1. AlMoNb14 (P4/mmm): ML-r²SCAN bulk modulus B 177 GPa